| Compound | Method | Remark | Density [g/cm³] |
|---|---|---|---|
| Te<sub>72</sub>Si<sub>21</sub>Hf<sub>7</sub> glass | ML-r2SCAN+rVV10 | a learned potential made the glass | 5.01 |